## SrTaF7 (No. 11)
ML-r²SCAN + spin-orbit coupling results
valence spin splitting coefficient α: 0.000 eV Å

## Mg4Hg2Sb6S15 (No. 42)
ML-r²SCAN + spin-orbit coupling results
valence spin splitting coefficient α: 0.121 eV Å